A machine-learned model estimated all of the following values to approximate the stated functional; they are not calculations or measurements. Some random noise has been added.

Entry for a single Sc interstitial at the buried interface of Zr₅Si₃ (Mn5Si3 type)-covered Si(111) (remark: an idealized interface): ML-predicted r2SCAN interface segregation energy (referenced to the dopant inside the semiconductor, negative if the best interface site attracts it) = about -2.5 eV.
The work of separation obtained with ML-predicted r2SCAN+rVV10 for the NiAl(110)/NiSi₂(110) boundary decorated with 12.7 F atoms per square nanometre (remark: this method has passed no lab check, and failed one on pairs that react) is 0.4 J/m².
Turning to the Mg(0001)/B-terminated MgB₂(0001) stack with 10.5 Ti atoms per square nanometre between the layers (remark: this method has passed no lab check, and failed one on pairs that react), the ML-predicted r2SCAN+rVV10 relaxed work of separation (impurity left on the energetically preferred surface) amounts to 2.94 J/m².
Note on an interstitial Na atom at the amorphous Ti₀.₆Zn₀.₄O₁.₆/SiGe(100) interface (remark: an idealized interface; a learned potential made the glass): dopant segregation energy (positive if the dopant prefers the semiconductor interior to every interface site) with ML-predicted r2SCAN is -3.81 eV.
The ML-predicted r2SCAN+rVV10 result for the relaxed separation work (lower of the values for leaving the impurity on the film or on the substrate) of the interface between Rh(111) and LaScO₃(001) containing Al at a dose of 8.6e14 cm^-2 (remark: this method failed a lab check: a work of adhesion's change between two substrates) is 1.99 J/m².
In the case of Zn(0001) deposited over a sheet density of 7.1e14 Cl atoms per cm² on Ti-terminated Ti₂AlC(0001) (remark: not checked against measurements), the interfacial work of separation (both surfaces relaxed, impurity retained by the one that binds it more strongly) from ML-predicted r2SCAN is 0.05 J/m².
The ML-predicted HSE06 functional places the complex binding energy (neutral pair from neutral constituents, isolated defects minus complex) for a titanium–zinc defect pair (Ti_i–Zn_i) in rocksalt MgO at 4.05 eV.
Within the ML-predicted HSE06 approximation, the binding energy (positive if they attract) (between neutral defects) for the Bi–Si complex (BiO–SiHf) in monoclinic hafnium dioxide takes the value about 2.5 eV.
With exchange and correlation described by ML-predicted r2SCAN+rVV10, the work of separation (relaxed, with the impurity staying on whichever surface gives the lower energy) for N-terminated Ta₂N(1̄21̄1) covered first with a sheet density of 5.9e14 B atoms per cm² and then with Sr(111) (remark: this method has passed no lab check, and failed one on pairs that react) is 2.3 J/m².
At the ML-predicted r2SCAN level, the relaxed separation energy per unit area for NiAl(110) on Ta₂C(011̄2) with 0.58 ML of N where the two meet (remark: not checked against measurements) is 2.33 J/m².
Next is Cr on Si's site next to interstitial Pt in zinc-blende SiGe (F-43m, an ordered alloy), where ML-predicted HSE06 puts the E_b (neutral defects, positive means attraction) at 1.4 eV.
Method: ML-predicted HSE06; property: incremental binding energy (separate cluster and interstitial minus the combined complex, all neutral); structure: the Zn_i defect held at a vacant site bordered by three P in substitutional positions in α-Ge; value: 4.1 eV.
